Sb(0001) on BeAl2O4(100) (olivine structure)
functional: ML-r2SCAN+rVV10 with HSE06 band edges
electron Schottky barrier: 5.38 eV